According to ML-r2SCAN with HSE06 band edges, Dy on In's site in KInSiTe2S2 [I222] (in the growth that favours it most) (remark: further charges may be stable) has a formation energy with Fermi level in mid gap of 1.3 eV.
At the ML-r2SCAN with HSE06 band edges level, Ga on Zn's site in Zn2SiSe4 [Pnma] (in the growth that favours it most) (remark: further charges may be stable) shows a formation energy with Fermi level in mid gap of 0.4 eV.
According to ML-r2SCAN+rVV10 with HSE06 band edges, the Fe_Mg defect in ordered Mg₀.₄Cd₀.₂Zn₀.₄Te [I4̄m2, tetragonal] (in the growth that favours it most) (remark: further charges may be stable) has a formation energy with Fermi level in mid gap of 0.4 eV.
At the ML-r2SCAN+rVV10 with HSE06 band edges level, interstitial H in MgCdTe2 [Cm] (in the growth that favours it most) (remark: further charges may be stable) shows a formation energy with Fermi level in mid gap of 2.0 eV.
According to ML-r2SCAN+rVV10 with HSE06 band edges, the Al_Cd defect in CsHoCdTe₃ [Cmcm, orthorhombic] (in the growth that favours it most) (remark: further charges may be stable) has a formation energy with Fermi level in mid gap of 0.2 eV.
At the ML-r2SCAN+rVV10 with HSE06 band edges level, the Zn_Te defect in gallium germanium telluride [R3̄m, rhombohedral] (in the growth that favours it most) (remark: further charges may be stable) shows a formation energy with Fermi level in mid gap of 1.9 eV.
At the ML-r2SCAN with HSE06 band edges level, the V_Ge defect in Be₂Ge₃O₈ [C2/m, monoclinic] (in the growth that favours it most) (remark: further charges may be stable) shows a formation energy with Fermi level in mid gap of 6.2 eV.
According to ML-r2SCAN with HSE06 band edges, the Cu_Sr defect in SrGa₂P₂ [P2₁/c, monoclinic] (in the growth that favours it most) (remark: further charges may be stable) has a formation energy with Fermi level in mid gap of 1.2 eV.
At the ML-r2SCAN with HSE06 band edges level, the N_O defect in Cd₃(SbO₃)₂ [Pna2₁, orthorhombic] (in the growth that favours it most) (remark: further charges may be stable) shows a formation energy with Fermi level in mid gap of 2.7 eV.
At the ML-r2SCAN+rVV10 with HSE06 band edges level, Ta on Hf's site in HfS2 [P-3m1] (in the growth that favours it most) (remark: further charges may be stable) shows a formation energy with Fermi level in mid gap of 0.2 eV.
At the ML model of the study of a defect (r2SCAN, against HSE06's band edges) level, the Ni_Se defect in selenium [C2/c, monoclinic] (remark: further charges may be stable) shows a defect's formation energy in mid-gap, under the growth that favours it of 1.4 eV.
At the ML-r2SCAN with HSE06 band edges level, the Mg_Tb defect in Tb₃CuPSe₇ [P6₃, hexagonal] (in the growth that favours it most) (remark: further charges may be stable) shows a formation energy with Fermi level in mid gap of 0.7 eV.
At the ML-r2SCAN+rVV10 with HSE06 band edges level, the O_Se defect in ordered Mg₀.₅Hg₀.₅CoSe₂ [I4̄2m, tetragonal] (in the growth that favours it most) (remark: further charges may be stable) shows a formation energy with Fermi level in mid gap of 1.8 eV.
According to ML-r2SCAN with HSE06 band edges, the V_O defect in Cd₅ZnO₆ [C2/m, monoclinic] (in the growth that favours it most) (remark: further charges may be stable) has a formation energy with Fermi level in mid gap of -1.4 eV.
According to ML-r2SCAN+rVV10 with HSE06 band edges, the K_Cd defect in ordered Mg₀.₅Cd₀.₅Sb₂ [P2₁, monoclinic] (in the growth that favours it most) (remark: further charges may be stable) has a formation energy with Fermi level in mid gap of 1.5 eV.
According to ML-r2SCAN with HSE06 band edges, the V_Se defect in cadmium gallium selenide [I4̄, tetragonal] (in the growth that favours it most) (remark: further charges may be stable) has a formation energy with Fermi level in mid gap of 1.7 eV.
At the ML-r2SCAN+rVV10 with HSE06 band edges level, the P_Se defect in Ca₂Y₃MgCu₃Se₉ [P2₁, monoclinic] (in the growth that favours it most) (remark: further charges may be stable) shows a formation energy with Fermi level in mid gap of 1.2 eV.
At the ML-r2SCAN with HSE06 band edges level, the Uᵢ defect in Rb₅UO₆ [C2/m, monoclinic] (in the growth that favours it most) (remark: further charges may be stable) shows a formation energy with Fermi level in mid gap of 3.1 eV.
At the ML-r2SCAN+rVV10 with HSE06 band edges level, the V_P defect in Sr₁₂Sb₄As₂PN [R3̄m, rhombohedral] (in the growth that favours it most) (remark: further charges may be stable) shows a formation energy with Fermi level in mid gap of 0.5 eV.
According to ML-r2SCAN with HSE06 band edges, interstitial Ge in Mg2GeO4 [C2/m] (in the growth that favours it most) (remark: further charges may be stable) has a formation energy with Fermi level in mid gap of 3.2 eV.
At the ML model of the study of a defect (r2SCAN, against HSE06's band edges) level, the Hᵢ defect in Lu₂In₄O₉ [P3̄c1, trigonal] (remark: further charges may be stable) shows a defect's formation energy in mid-gap, under the growth that favours it of 0.1 eV.
At the ML-r2SCAN+rVV10 with HSE06 band edges level, Ba on Sc's site in BaYScS4 [P-1] (in the growth that favours it most) (remark: further charges may be stable) shows a formation energy with Fermi level in mid gap of 1.7 eV.
According to ML-r2SCAN with HSE06 band edges, Be vacancy in MgBe2S3 [Fdd2] (in the growth that favours it most) (remark: further charges may be stable) has a formation energy with Fermi level in mid gap of 1.2 eV.
At the ML model of the study of a defect (r2SCAN+rVV10, against HSE06's band edges, with one trapped carrier's self-interaction removed) level, F on Te's site in BeTe [P63mc] (remark: further charges may be stable) shows a defect's formation energy in mid-gap, under the growth that favours it of 3.0 eV.